Rough figures, taken from calculations and perturbed at random

crystal	system	method	result
rhombohedral LiTaO3	Zn interstitial carrying total charge +2	approximate r2SCAN	diffusion barrier (within the (0 0 1) plane) 1.99 eV
wurtzite AlN	Sc_Al substitution next to a N_i interstitial	approximate HSE06	pair binding energy (Sc_Al(0) + N_i(0) → Sc_Al–N_i(0)) 0.55 eV